# ML estimates for real and hypothetical materials (not simulated directly)

rhombohedral Cu3TaTe3Se in #160 | ML-r²SCAN+rVV10 (remark: without LO-TO splitting) | highest optical phonon frequency at Γ: 270 cm^-1
orthorhombic DyMn2Ga2Cu2Pt in #62 | ML-DFT (r2SCAN) | electrical resistivity at 300 K: 55 μΩ-cm
BaSr4O5 in P-1 | ML-r²SCAN+rVV10 | hole effective mass: 1.73 m0
cubic Pd3Cu4Ag in #229 | ML-DFT (r2SCAN) | shear modulus μ: 48.6 GPa
melt-quenched amorphous Bi0.68Ge0.32O1.66 | ML-r²SCAN+rVV10 (remark: a learned potential made the glass) | formation energy relative to the pure elements: -1.48 eV/atom
orthorhombic CrPO4 (chromium orthophosphate) in #65, (100) surface | ML-DFT (r2SCAN) | r²SCAN ΔE_ads(H): -0.84 eV
hexagonal ordered W0.5Mo0.5Se0.5S1.5 in #187 | ML-r²SCAN+rVV10 | hole effective mass: 0.85 m0
orthorhombic KZnSb(001) surface in #61 | ML-DFT (r2SCAN) | ionisation energy: 1.84 eV
GaVMoO7 in P-1 | ML-hybrid DFT (HSE06) | estimated VBM–CBM gap: 4.06 eV
PrIn2O4Cl in P4/mmm, at 300 K | ML-DFT (r2SCAN) | lattice thermal conductivity κ_pure of isotopically pure material: 5.9 W m⁻¹ K⁻¹
melt-quenched amorphous hafnium aluminum yttrium oxynitride (Al/(Hf+Al+Y) = 0.3, Y/(Hf+Al+Y) = 0.14, N/(N+O) = 0.48) | ML-r²SCAN+rVV10 (remark: a learned potential made the glass) | density (d): 7.61 g/cm^3
monoclinic Ca5La5Ce2Te12 in #12 | ML-r²SCAN+rVV10 | shear modulus μ: 26.5 GPa
monoclinic ordered ZnGeAs1.5P0.5 in #5, Zn-site Mn (MnZn) | ML-r²SCAN with HSE06 band edges (remark: further charges may be stable) | (+1/0) CTL above the VBM: 0.01 eV
nickel(111) deposited on potassium chloride (001) | ML-r²SCAN+rVV10 (remark: this method failed a lab check) | work of separation: 0.45 J m⁻²
melt-quenched amorphous Se0.7S0.18Ge0.08As0.04 | ML-r²SCAN+rVV10 (remark: a learned potential made the glass) | elastic modulus (E): 11.6 GPa
tetragonal AgInSe2 (AISe) in #122 | ML-DFT (r2SCAN) (remark: without LO-TO splitting) | highest optical phonon frequency at Γ: 208 cm^-1
amorphous Se22S78 | ML-r²SCAN+rVV10 (remark: a learned potential made the glass) | density (d): 2.51 g/cm^3
UBr2Cl2 in C2/m | ML-r²SCAN+rVV10 | formation energy from the elements: -1.87 eV/atom
tetragonal NiInSe2 in #122, Ni diffusion via vacancies, path: the easiest | ML-r²SCAN on a learned potential's paths | migration barrier E_m: 0.96 eV
triclinic SrY6O4(PO4)4 in #2, Sr-on-Y antisite (SrY) | ML-r²SCAN with HSE06 band edges (remark: further charges may be stable) | (0/-1) CTL above the VBM: 1.44 eV
cubic LiCaRhH6 in #216 | ML-hybrid DFT (HSE06) | high-frequency relative permittivity: 3.95
monoclinic ordered ZnSiAs0.5P1.5 in #5, Zn-site Li (LiZn) | ML-hybrid DFT (HSE06) (remark: further charges may be stable) | (0/-1) CTL above the VBM: 0.02 eV
trigonal Al2Te3 (dialuminum tritelluride) in #164 | ML-r²SCAN+rVV10 (remark: without LO-TO splitting) | highest optical phonon frequency at Γ: 339 cm^-1
gallium antimonide/gallium antimonide grown on GaSb(001) | ML-HSE06 + SOC (remark: this method failed a lab check) | valence band offset ΔE_v (positive if lower in the second layer): 0.00 eV